compound & theory & remark & metal gate effective work function [eV] \\
\hline
amorphous silica with a Ni$_{3}$Sc metal gate & ML-DFT (r2SCAN) & a learned potential made the glass; this method failed a lab check & 3.9 \\
amorphous hafnium oxide with a crystalline V$_{3}$HfC$_{4}$ metal gate, interfacial oxygen 7 nm⁻² & ML-DFT (r2SCAN) & a learned potential made the glass; this method failed a lab check & 4.2 \\
amorphous zirconia with a NZr metal gate & ML-DFT (r2SCAN) & a learned potential made the glass; this method failed a lab check & 3.5 \\
amorphous silica with a Zn$_{3}$Ca metal gate & ML-DFT (r2SCAN) & a learned potential made the glass; this method failed a lab check & 3.1 \\
amorphous hafnium silicate with an AlMg metal gate & ML-DFT (r2SCAN) & a learned potential made the glass; this method failed a lab check & 3.7 \\
amorphous hafnium silicate with a Sr$_{3}$Cr metal gate & ML-DFT (r2SCAN) & a learned potential made the glass; this method failed a lab check & 3.7 \\
amorphous silica with a Tl$_{3}$In metal gate & ML-DFT (r2SCAN) & a learned potential made the glass; this method failed a lab check & 3.7 \\
amorphous hafnium silicate with a crystalline Ti$_{3}$WC$_{4}$ metal gate, interfacial oxygen 2 nm⁻² & ML-DFT (r2SCAN) & a learned potential made the glass; this method failed a lab check & 5.6 \\
amorphous hafnium oxide with a CoRu metal gate & ML-DFT (r2SCAN) & a learned potential made the glass; this method failed a lab check & 4.4 \\
amorphous hafnium silicate with a MgPt metal gate & ML-DFT (r2SCAN) & a learned potential made the glass; this method failed a lab check & 4.0 \\
amorphous hafnium silicate with a Tl$_{3}$Ni metal gate & ML-DFT (r2SCAN) & a learned potential made the glass; this method failed a lab check & 4.0 \\
crystalline Mo3Ir on amorphous HfO2 & ML-DFT (r2SCAN) & a learned potential made the glass; this method failed a lab check & 4.1 \\
amorphous alumina with a largely disordered cadmium metal gate & ML-DFT (r2SCAN) & a learned potential made the glass; this method failed a lab check & 3.9 \\
AuLu on amorphous Al2O3 & ML-DFT (r2SCAN) & a learned potential made the glass; this method failed a lab check & 3.5 \\
amorphous hafnium oxide with a crystalline WZrC$_{2}$ metal gate & ML-DFT (r2SCAN) & a learned potential made the glass; this method failed a lab check & 4.0 \\
amorphous zirconia with a LuZr metal gate & ML-DFT (r2SCAN) & a learned potential made the glass; this method failed a lab check & 3.6 \\
amorphous hafnium silicate with a crystalline Ru$_{3}$Ca metal gate & ML-DFT (r2SCAN) & a learned potential made the glass; this method failed a lab check & 3.9 \\
amorphous zirconia with a Cd$_{3}$Sr metal gate & ML-DFT (r2SCAN) & a learned potential made the glass; this method failed a lab check & 3.5 \\
Mo3Mn on amorphous Al2O3 & ML-DFT (r2SCAN) & a learned potential made the glass; this method failed a lab check & 4.0 \\
amorphous hafnium oxide with a Ta$_{3}$Sc metal gate, interfacial oxygen 7 nm⁻² & ML-DFT (r2SCAN) & a learned potential made the glass; this method failed a lab check & 3.5 \\
amorphous silica with a crystalline AlTc metal gate & ML-DFT (r2SCAN) & a learned potential made the glass; this method failed a lab check & 4.3 \\
amorphous hafnium oxide with a crystalline TaZrN$_{2}$ metal gate & ML-DFT (r2SCAN) & a learned potential made the glass; this method failed a lab check & 4.3 \\
amorphous hafnium oxide with a Pt$_{3}$Sb metal gate & ML-DFT (r2SCAN) & a learned potential made the glass; this method failed a lab check & 4.9 \\
amorphous hafnium oxide with a SbZr metal gate & ML-DFT (r2SCAN) & a learned potential made the glass; this method failed a lab check & 3.7 \\